Predictions of a model fitted to DFT for known or invented materials (not calculations).

BeSiP2(010) surface (Pmc2_1), from the bulk band edges | ML-hybrid DFT (HSE06) | E_vac − E_VBM: 5.59 eV
PtOF2(100) surface (Cc), from the bulk band edges | ML-hybrid DFT (HSE06) | E_vac − E_VBM: 9.45 eV
C13H15NO(10-1) surface (P-1), from the bulk band edges | ML-r2SCAN+U | E_vac − E_VBM: 5.20 eV
Sc6BeZn3Cr2O16(101) surface (P-1), from the bulk band edges | ML-hybrid DFT (HSE06) | E_vac − E_VBM: 6.19 eV
HfTi4V6O16 (R-3m), (10-14) surface, from the bulk band edges | ML-r2SCAN+U | E_vac − E_VBM: 3.62 eV
Ca2Gd2O5 (calcium gadolinium oxide) (C2/m), (100) slab, from the bulk band edges | ML-r2SCAN+U | E_vac − E_VBM: 4.46 eV
Cs3Ba2SbAs16(001) surface (P-1), from the bulk band edges | ML-hybrid DFT (HSE06) | E_vac − E_VBM: 3.77 eV
Mg3Cl6O11(01-11) surface (P-3m1), from the bulk band edges | ML-hybrid DFT (HSE06) | E_vac − E_VBM: 7.70 eV